Rough figures, taken from calculations and perturbed at random.

The predicted minimum segregation energy for Sc in Ni at 850 K, using approximate r²SCAN, is -1.3 eV.
The E_b (positive if bound) for neutral defects obtained with approximate HSE06 for a defect pair of a Li-on-Ga substitution and a F-on-O substitution in beta-Ga2O3 (#12) is about 3.81 eV.
In approximate r²SCAN, the (+1/-1) transition level above the valence band associated with C on Si's site next to interstitial F in diamond cubic Si (Fd-3m) is 0.29 eV.
Q: What is the approximate r²SCAN (-1/-2) double acceptor level above the valence band for La on Hf's site next to interstitial Li in monoclinic HfO2 (P21/c) (remark: some electrons of La_Hf–Li_i(-1) may be the host's own; some electrons of La_Hf–Li_i(-2) may be the host's own)? A: about 4.81 eV.
The E_b (positive if bound) for E_F = E_v + E_g/2 for a defect pair of an O-on-S substitution and a Nb-on-W substitution in tungstenite (WS2) (#194), according to approximate HSE06, is about 0.34 eV.
Result for Mo on In's site next to Zn on In's site in bixbyite In2O3 (Ia-3), approximate HSE06 level, E_b (positive if bound) for neutral defects: about 3.04 eV.
For the Ru (10-11) grain boundary with C at interstitial site 3, we find the approximate r2SCAN (Ansatz, on a learned potential's structure, mesh ang: 32) grain boundary segregation energy per defect to be about -0.4 eV.
If you need the E_b (positive if bound) for Sr_La (q = -1) + H_i (q = +1) → (Sr_La–H_i) (q = 0) for Sr on La's site next to interstitial H in hexagonal La2O3 (P-3m1), approximate r²SCAN gives 0.10 eV.
For reference, the approximate HSE06 metastable (+1/0) donor level below the conduction band for a N-on-O substitution in anatase TiO2 is 2.29 eV.
